ML estimates for real and hypothetical materials (not first-principles results)

We ran ML-r2SCAN and r2SCAN+rVV10 on C10H12CdN4O4 in P-1 and found that its high-frequency dielectric constant ε∞ is 2.77.